A fitted model's guesses for known or invented materials (not simulated directly)

We ran ML-r2SCAN+rVV10 on amorphous Pd73Ni27 oxynitride with 7% N (remark: a learned potential made the glass) and found that its mass per unit volume is 6.2 g/cc. When a-Si31.7Hf1.7O66.7 is calculated with ML-r2SCAN+rVV10 (remark: a learned potential made the glass), the mass per unit volume is 2.5 g/cc. When a-Si17.4Hf9.6B5.1Ti2.1O65.8 is calculated with ML-r2SCAN+rVV10 (remark: a learned potential made the glass), the mass per unit volume is 4.1 g/cc. When a-Si32.03Ba2.21B1.84Al0.74O49.28N13.9 is calculated with ML-r2SCAN+rVV10 (remark: a learned potential made the glass), the mass per unit volume is 2.6 g/cc. We ran ML-r2SCAN+rVV10 on a-Zr16.3W12.8O70.9 (remark: a learned potential made the glass) and found that its mass per unit volume is 5.7 g/cc. We ran ML-r2SCAN+rVV10 on a-Hf22.3Nb5.9Al2.3Ti2.3O67.3 (remark: a learned potential made the glass) and found that its mass per unit volume is 7.8 g/cc. When a-Ge30.2Si2.3Al1O66.5 is calculated with ML-r2SCAN+rVV10 (remark: a learned potential made the glass), the mass per unit volume is 3.5 g/cc. We ran ML-r2SCAN+rVV10 on a-B29.8Ge6.2La2.7O61.2 (remark: a learned potential made the glass) and found that its mass per unit volume is 2.7 g/cc. When a-Si12Zr11.2Hf9.2Ba7.6O34.8N25.2 is calculated with ML-r2SCAN+rVV10 (remark: a learned potential made the glass), the mass per unit volume is 5.7 g/cc. We ran ML-r2SCAN+rVV10 on amorphous Zn69Hf31 oxide (remark: a learned potential made the glass) and found that its mass per unit volume is 7.1 g/cc. When a-Ta32.2Sr2.8O28.6N36.4 is calculated with ML-r2SCAN+rVV10 (remark: a learned potential made the glass), the mass per unit volume is 8.7 g/cc. We ran ML-r2SCAN+rVV10 on a-Si12.4Hf12.4Al11.6O57.3N6.4 (remark: a learned potential made the glass) and found that its mass per unit volume is 5.3 g/cc. When amorphous Ti0.66Hf0.25Zr0.09O2 is calculated with ML-r2SCAN+rVV10 (remark: a learned potential made the glass), the mass per unit volume is 5.6 g/cc. We ran ML-r2SCAN+rVV10 on a-InCSeS (atomic ratio In:C:Se:S = 10:45:19:26) (remark: a learned potential made the glass) and found that its mass per unit volume is 3.7 g/cc. We ran ML-r2SCAN+rVV10 on a-Hf27.1Al10.6O46.7N15.6 (remark: a learned potential made the glass) and found that its mass per unit volume is 8.4 g/cc. We ran ML-r2SCAN+rVV10 on a-AgGeTe (atomic ratio Ag:Ge:Te = 16:27:57) (remark: a learned potential made the glass) and found that its mass per unit volume is 6.1 g/cc. When amorphous Hf80Ni17Ti3 oxide is calculated with ML-r2SCAN+rVV10 (remark: a learned potential made the glass), the mass per unit volume is 9.1 g/cc. We ran ML-r2SCAN+rVV10 on a-In11.7Zn8.2Sn8.2W7.5O64.5 (remark: a learned potential made the glass) and found that its mass per unit volume is 6.7 g/cc. We ran ML-r2SCAN+rVV10 on a-Si25.4Ta6.8O67.8 (remark: a learned potential made the glass) and found that its mass per unit volume is 3.4 g/cc. When a-Ga15.4Ta12.6La7O65 is calculated with ML-r2SCAN+rVV10 (remark: a learned potential made the glass), the mass per unit volume is 6.5 g/cc. When amorphous Ga66Ta20Ge14 oxide is calculated with ML-r2SCAN+rVV10 (remark: a learned potential made the glass), the mass per unit volume is 5.7 g/cc. We ran ML-r2SCAN+rVV10 on amorphous Hf40Zr33Al27 oxide (remark: a learned potential made the glass) and found that its mass per unit volume is 6.7 g/cc. We ran ML-r2SCAN+rVV10 on a-Si21.2B13La6.5O34.4N24.9 (remark: a learned potential made the glass) and found that its mass per unit volume is 3.3 g/cc. We ran ML-r2SCAN+rVV10 on a-B27.6W7.8O64.7 (remark: a learned potential made the glass) and found that its mass per unit volume is 3.2 g/cc.